Estimates from a network trained on simulations for materials that may not exist:

When copper vacancy diffusion in hexagonal Cu-Sn compound Cu3Sn in P63/mmc (path: the easiest) is calculated with ML-r²SCAN on a learned potential's paths, the migration barrier is 0.54 eV.
When zinc interstitial migration in monoclinic zinc cadmium sulfide Zn2CdS3 in P21/c (ion charge: 2, path: the easiest) is calculated with ML-HSE06 on a learned potential's paths, the migration barrier is 0.74 eV.
We ran ML-HSE06 on a learned potential's paths on magnesium interstitial migration in tetragonal ordered Hg0.5Mg0.5Te in P-4m2 (ion charge: 2, path: the easiest) and found that its migration barrier is 0.62 eV.
When calcium vacancy diffusion in triclinic calcium vanadium oxide Ca3V10O25 in P1 (ion charge: 1, path: the easiest) is calculated with ML-r²SCAN on a learned potential's paths, the migration barrier is 1.93 eV.